Estimated by a model fitted to DFT

I4/mmm K2HgO2(001) on P6322 BaAl2O4(0001) by estimated r2SCAN+rVV10 => work of separation 0.9 J/m²